Estimates for ideal, clean interfaces

crystal	theory	remark	separation work [J/m²]
KPrO2(10-14) covered by Ta2C(0001)	ML-predicted r2SCAN+rVV10	this method failed a lab check: work of separation	1.03